Estimates for ideal, clean interfaces

* Fm-3m YSb(100) on Im-3m Ta(100): ML-estimated r2SCAN+rVV10 work of separation 2.07 J/m^2
* rhombohedral Ba₂NF(101̄4) on a tetragonal Th₂N₂Te(102) substrate: ML-estimated r2SCAN+rVV10 work of separation 1.23 J/m^2
* cubic Ni₃Si(100) on a tetragonal In(001) substrate: ML-estimated r2SCAN+rVV10 work of separation 3.33 J/m^2
* tetragonal WSi₂(110) on a tetragonal CoSn₂(110) substrate: ML-estimated r2SCAN+rVV10 work of separation 2.27 J/m^2
* Pm-3m FeRh(100) on P63/mmc Hf(10-11): ML-estimated r2SCAN+rVV10 work of separation 4.33 J/m^2
* cubic VRh₃(100) on a monoclinic TiS₃(001) substrate: ML-estimated r2SCAN+rVV10 (remark: this method failed a lab check: work of separation) work of separation 2.58 J/m^2
* tetragonal TaO₂(110) on a cubic LiF(100) substrate: ML-estimated r2SCAN+rVV10 (remark: this method failed a lab check: work of separation) work of separation 0.77 J/m^2
* Im-3m Li(100) on P63/mcm Ti5Si3(10-10): ML-estimated r2SCAN+rVV10 work of separation 1.9 J/m^2
* tetragonal Fe₂B(001) on a tetragonal Hf₃Ge₂(100) substrate: ML-estimated r2SCAN+rVV10 work of separation 4.12 J/m^2
* orthorhombic Ni₂Si(101) on an orthorhombic YSi(111) substrate: ML-estimated r2SCAN+rVV10 work of separation 2.88 J/m^2
* cubic LaAlO₃(110) on a monoclinic LaTaO₄(001) substrate: ML-estimated r2SCAN+rVV10 work of separation 1.99 J/m^2
* Al₃Sc(111)/TiC(110) (rock salt type) interface: ML-estimated r2SCAN+rVV10 (remark: this method has passed no lab check, and failed one on pairs that react) work of separation 4.02 J/m^2
* tetragonal WSi₂(101) on a hexagonal MnTe(101̄0) substrate: ML-estimated r2SCAN+rVV10 (remark: this method failed a lab check: work of separation) work of separation 1.2 J/m^2
* tetragonal AgAlSe₂(110) on a monoclinic CaAl₄O₇(100) substrate: ML-estimated r2SCAN+rVV10 work of separation 1.02 J/m^2
* R32 Ni3Se2(10-11) on Fm-3m NdN(100): ML-estimated r2SCAN+rVV10 (remark: this method failed a lab check: work of separation) work of separation 1.28 J/m^2
* Im-3m W(110) on C2/c Al2Ge2O7(110): ML-estimated r2SCAN+rVV10 (remark: this method failed a lab check: work of separation) work of separation 2.14 J/m^2